Task: estimate the ML-r²SCAN+rVV10 with HSE06 band edges result for SrGd2O4(100) on top of K2Pt(110) (remark: 4f levels left out).
Answer: ΔE_v (film relative to the substrate) -1.7 eV

Task: estimate the ML-HSE06 hybrid DFT result for Sc3Ga3Rh2O12 (P2/m).
Answer: estimated band gap 3.4 eV

Task: estimate the ML-HSE06+SOC result for the junction between InP and Al0.75Ga0.25As0.3125Sb0.6875 on a (001) InP substrate (remark: this method failed a lab check).
Answer: ΔE_v (first layer relative to the second layer) -0.7 eV

Task: estimate the ML model of a dielectric-dependent hybrid+SOC result for β-AlIn0.25Ga0.75O3/β-In0.5Ga1.5O3 on β-Al2O3(−201) (remark: this method failed a lab check).
Answer: ΔE_c (second layer relative to the first layer) -0.9 eV

Task: estimate the ML-HSE06 hybrid DFT result for La2MoTe3O12 (Pnma).
Answer: estimated band gap 4.3 eV

Task: estimate the ML-r²SCAN+rVV10 result for HfB12(100) with a RbAu(110) overlayer, lattice match 2 (remark: this method failed a lab check).
Answer: work of separation per unit area 1.3 J m-2

Q: What does ML-HSE06 with spin-orbit coupling give for Mg3Cd4Te3Se4 (Pnma)?
A: The estimated band gap is 1.9 eV.

Q: What does ML-r²SCAN+rVV10 give for the CaLa2Ta2O9 (1 0 0) surface (Cmc21) (from the bulk band edges)?
A: The E_vac − E_VBM is 6.3 eV.

Q: What does ML-r2SCAN meta-GGA give for Ba4InTaO8 (Cmmm) (300 K)?
A: The κ_lat without phonon-isotope scattering is 3 W m⁻¹ K⁻¹.

Task: estimate the ML-r²SCAN+rVV10 result for the LiB(OH)4 homobilayer (remark: this method failed a lab check).
Answer: separation energy per unit area 0.57 J m-2

Task: estimate the ML-r²SCAN+rVV10 result for the (100) surface of FeAsTe (Pbca).
Answer: E_vac − E_VBM 5.0 eV

Q: What does ML-r²SCAN with HSE06's shift give for amorphous Te0.46Ga0.23Se0.23Ge0.08 (remark: a learned potential made the glass; this method failed a lab check)?
A: The estimated E_Tauc is 0.8 eV.

Q: What does ML-r²SCAN+rVV10 give for Y2MgCd3As2Se4 (Cm)?
A: The E_form is -1.2 eV/atom.

Task: estimate the ML-r2SCAN meta-GGA result for NaCaCuAl (Pmmn).
Answer: estimated band gap 0.0 eV

Q: What does ML-r2SCAN meta-GGA give for La3Mg15CuPt2 (P2/m)?
A: The estimated band gap is 0.0 eV.

Task: estimate the ML-r²SCAN+rVV10 with HSE06 band edges result for the RuAl(111)/Ba2HfS4(001) interface, lattice match 2 (remark: this method failed a lab check).
Answer: barrier height Φ_Bn -0.6 eV